# Values estimated by a neural network (not calculations)

With ML-r2SCAN+rVV10, we obtain for BaAu2ZrBi in P21/m a predicted band gap of 0.00 eV. Calculations on Al2SiNi4Ge in P21/m with ML-r2SCAN yield a phonon-limited resistivity at 300 K of 10.6 μΩ cm. With ML-DD-RSH-CAM, we obtain for Li on Sr's site in SrZr4(PO4)6 in R-3 (remark: further charges may be stable) a transition level above valence band (0/-1) of 2.41 eV. With ML-r2SCAN+rVV10, we obtain for ReBeON2H in R3m a mean electron mass of 0.59 m_e. With ML-r2SCAN+rVV10, we obtain for the (001) surface plane of GaZn2AgTe4 in I-42m (from the bulk band edges) an ionization energy of 5.04 eV. With ML-HSE06, we obtain for Co5Al2MnLa2O14 in C2/c an electronic permittivity of 4.69. Calculations on the (010) surface plane of Ga2Cr3O5F5 in Cm with ML-r2SCAN+U yield an ionization energy of 6.46 eV. With ML-r2SCAN+rVV10, we obtain for ML tin monoxide on a molybdenum(111) electrode a unrelaxed work of separation of 1.83 J/m². Calculations on SnCs3OBr5 in P21 with ML-r2SCAN yield a predicted band gap of 3.15 eV. With ML-r2SCAN+rVV10 with HSE06 band edges, we obtain for Ta(110) on SrO(001) (rock salt structure) an electron barrier of 0.60 eV. With ML-r2SCAN+rVV10, we obtain for Pca21 ZrO2(110) on P4/mcc TaTe4(110) (remark: this method failed a lab check) a work of separation of 0.52 J/m². With ML-r2SCAN, we obtain for the (001) surface of FeBi in Cmcm a surface energy of 0.36 J/m2. Calculations on the neutral indium vacancy in Pt6Ag16Ga8In11Sc9 in P4/mmm (indium-rich environment) with ML-r2SCAN yield a defect formation energy of 1.14 eV. Calculations on a niobium disilicide/β-Ga2O3(-201) stack with ML-r2SCAN yield an interface energy of 0.22 J/m². With ML-r2SCAN+rVV10 with HSE06 band edges, we obtain for strontium hafnate (001) covered by palladium(001) an electron barrier of 2.69 eV. Calculations on crystalline TaW/amorphous zirconia with ML-r2SCAN (remark: a learned potential made the glass) yield a unrelaxed work of separation of 3.58 J/m². Calculations on CrMnTl2F6 in I4/mmm with ML-r2SCAN+U and HSE06 yield a static permittivity of 20.7. Calculations on the (120) surface plane of In4Au2YCa in Amm2 with ML-r2SCAN yield a work function of 3.80 eV. Calculations on Zn3Ni9Ta4 in Pmm2 with ML-r2SCAN yield a shear modulus of 70 GPa. With ML-r2SCAN, we obtain for Au5Sr4N3 in P21/m an energy of formation of -0.68 eV/atom. Calculations on interstitial Al in NaMg2AlS4 in Pmn21 with ML-r2SCAN with HSE06 band edges (remark: further charges may be stable) yield a transition level above valence band (+1/0) of 3.72 eV. With ML-r2SCAN+D3, we obtain for amorphous Ge41Si8Se51 (remark: a learned potential made the glass) a predicted gap without tail states of 1.56 eV. With ML-r2SCAN, we obtain for largely disordered Zr3Hf/amorphous alumina, with 4.5 O/nm² at the interface (remark: a learned potential made the glass; this method failed a lab check) an effective work function of 3.56 eV. With ML-r2SCAN with HSE06 band edges, we obtain for TiN on 4H-SiC(000-1) (remark: this method failed a lab check) an electron barrier of 0.93 eV. Calculations on the (-121) surface plane of Ac4CaO7 in P-1 with ML-r2SCAN yield an ionization energy of 4.45 eV. Calculations on a neutral Rh vacancy in Li4RhIn in R32 (Rh-rich) with ML-r2SCAN yield a defect formation energy of 1.20 eV. Calculations on substitutional silicon on the phosphorus site in CdCuPSe3 in Cm with ML-HSE06 (remark: further charges may be stable) yield a transition level above valence band (0/-1) of 0.14 eV. With ML-r2SCAN+rVV10, we obtain for Ti2Cd3O7 in Cmc21 a hole mass of 3.4 m_e. Calculations on monolayer antimonene on Sn(100) with ML-r2SCAN+rVV10 with HSE06 band edges (remark: this method failed a lab check) yield an electron barrier of 0.74 eV. Calculations on interstitial tungsten diffusion in AlW5V6 in Cmmm (path: the easiest) with ML-r2SCAN on a learned potential's paths yield a migration barrier of 0.48 eV. Calculations on NbPr3H2O8 in I4/m with ML-r2SCAN yield a mean electron mass of 2.51 m_e. Calculations on the ε-GaSe(0001)/gallium arsenide (111)B heterojunction with ML-r2SCAN+rVV10 with HSE06 band edges yield a valence offset (film less substrate) of -1.27 eV.